Learned estimates of DFT results for materials that may not exist

Formula, Space group, Case, Method, Result
InN4Zr6, Cmcm, -, ML-r²SCAN, bulk modulus 188 GPa
ScHGe, Cmcm, -, "ML-r2SCAN, quasi-harmonic to first order", average linear CTE at room temperature (r2SCAN) 13.9 10⁻⁶/K
Zn2ScAsO6, C2/c, (110) surface, ML-r²SCAN, ionisation energy 7.02 eV
Ta3Ti5CoIr3, I4/mmm, -, ML-r²SCAN, ΔE_f -0.60 eV per atom